Machine-learning estimates, not calculations

## Hf5Si3(0001) (P6_3/mcm)/MgBe2N2(0001) (P-3m1) interface
surrogate r²SCAN+rVV10 results
remark: this method failed a lab check: work of separation
work of separation: 1.7 J/m²

## TiN(001) on GaN(10−10) (wurtzite structure)
surrogate r²SCAN+rVV10 results
remark: this method failed its lab check
work of separation: 1.2 J/m²

## P63/mmc NbSe2(0001) on Pm-3m SmRh(110)
surrogate r²SCAN+rVV10 results
work of separation: 1.9 J/m²

## Ru(0001)/TiAl-terminated Ti3AlN(001)
surrogate r²SCAN+rVV10 results
remark: this method has passed no lab check, and failed one on pairs that react
work of separation: 4.7 J/m²